Estimated by a model fitted to DFT

According to ML-predicted r2SCAN+rVV10, Pm-3m FeRh(100) on Cmcm CsCuO(010) (remark: this method failed a lab check: work of separation) has a work of separation of 0.5 J/m².
At the ML-predicted r2SCAN+rVV10 level, tetragonal Nb3B2 (100) deposited on cubic Yb (111) shows a work of separation of 2.3 J/m².
According to ML-predicted r2SCAN+rVV10, Pm-3m KZnF3(110) on Cmcm BaPdS2(010) has a work of separation of 0.7 J/m².
At the ML-predicted r2SCAN+rVV10 level, D03 Fe3Al (110) deposited on tetragonal ZrAl3 (101) shows a work of separation of 3.2 J/m².
According to ML-predicted r2SCAN+rVV10, cubic TiN (100) deposited on cubic CuI (100) (remark: this method failed a lab check: work of separation) has a work of separation of 0.7 J/m².
According to ML-predicted r2SCAN+rVV10, P-3m1 Er2O2Se(0001) on I4/mmm Ca4P2O(110) has a work of separation of 0.6 J/m².
At the ML-predicted r2SCAN+rVV10 level, cubic LiZn (111) deposited on bcc Cr (111) shows a work of separation of 3 J/m².
According to ML-predicted r2SCAN+rVV10, orthorhombic Fe3C (010) deposited on cementite-type Cr3C (001) has a work of separation of 5.3 J/m².